Surrogate-model predictions

cubic SnF3(111) with an orthorhombic AlGaN2(110) [wurtzite (10-10)] overlayer by ML-r2SCAN+rVV10 → work of separation per unit area 1.59 J/m²
P63/mmc Pm(0001) on C2/m ZnV2O6(201) by ML-r2SCAN+rVV10 (remark: this method failed a lab check: work of separation) → work of separation per unit area 3.22 J/m²
Cmc21 Al4CO4(010) on I-4 InPS4(100) by ML-r2SCAN+rVV10 → work of separation per unit area 1.33 J/m²
P42/mnm MoO2(100) on Pbcm PbO(100) by ML-r2SCAN+rVV10 (remark: this method failed a lab check: work of separation) → work of separation per unit area 0.5 J/m²
La(001)/lithium metasilicate-structured Li2SiO3(100) by ML-r2SCAN+rVV10 (remark: this method failed a lab check: a work of adhesion's change between two substrates) → interface separation energy 0.66 J/m²
SiC(100) (F-43m) with a cubic NbO(100) overlayer by ML-r2SCAN+rVV10 (remark: this method failed a lab check: work of separation) → work of separation per unit area 5.46 J/m²
hexagonal ScB2(0001) with an orthorhombic Pd2B(110) overlayer by ML-r2SCAN+rVV10 → work of separation per unit area 3.42 J/m²
Ag(001)/W5Si3-structured Mo5Si3(101) by ML-r2SCAN+rVV10 (remark: this method has passed no lab check, and failed one on pairs that react) → interface separation energy 2.37 J/m²
TiO2(112) (I41/amd) with a NaCl-type LuN(100) overlayer by ML-r2SCAN+rVV10 → work of separation per unit area 0.91 J/m²
cubic Li2Se(110) with a hexagonal Zr(0001) overlayer by ML-r2SCAN+rVV10 (remark: this method failed a lab check: work of separation) → work of separation per unit area 1.21 J/m²
cubic BN(100) with an orthorhombic K2PtS2(001) overlayer by ML-r2SCAN+rVV10 → work of separation per unit area 0.89 J/m²
V(110)/zircon-structured ZrSiO4(100) by ML-r2SCAN+rVV10 (remark: this method failed a lab check: a work of adhesion's change between two substrates) → interface separation energy 1.82 J/m²
tetragonal BaO2(001) with an orthorhombic ZrGe2(010) overlayer by ML-r2SCAN+rVV10 (remark: this method failed a lab check: work of separation) → work of separation per unit area 4.12 J/m²
ε-Cu15Si4(110) with a tetragonal CuAu(110) overlayer by ML-r2SCAN+rVV10 → work of separation per unit area 2.9 J/m²
cubic TiC(100) with a cubic LaCd(100) overlayer by ML-r2SCAN+rVV10 → work of separation per unit area 2.25 J/m²
R-3m AgScO2(01-12) on R-3m NaHoS2(10-11) by ML-r2SCAN+rVV10 → work of separation per unit area 0.98 J/m²
P-3m1 Sb2Te(0001) on I4/mmm Dy2O2Te(103) by ML-r2SCAN+rVV10 (remark: this method failed a lab check: work of separation) → work of separation per unit area 0.34 J/m²
cubic SrTl(111) with a monoclinic CuAl(001) overlayer by ML-r2SCAN+rVV10 → work of separation per unit area 1.94 J/m²
InSe(0001) (P63/mmc) with a trigonal Zr5Te6(11-20) overlayer by ML-r2SCAN+rVV10 (remark: this method failed a lab check: work of separation) → work of separation per unit area 0.53 J/m²
α-V3S(110) with a D03 LaMg3(111) overlayer by ML-r2SCAN+rVV10 → work of separation per unit area 2.17 J/m²
cubic CuI(100) with a cubic GaSb(100) overlayer by ML-r2SCAN+rVV10 → work of separation per unit area 0.77 J/m²
tetragonal BaTiO3(110) with a mullite-type Bi2Al4O9(010) overlayer by ML-r2SCAN+rVV10 → work of separation per unit area 0.64 J/m²
rhombohedral NaHF2(01-12) with a cubic ZnGa2O4(110) overlayer by ML-r2SCAN+rVV10 → work of separation per unit area 0.98 J/m²
antiperovskite Na3OCl(100) with a hexagonal VP(10-10) overlayer by ML-r2SCAN+rVV10 (remark: this method failed a lab check: work of separation) → work of separation per unit area 1.12 J/m²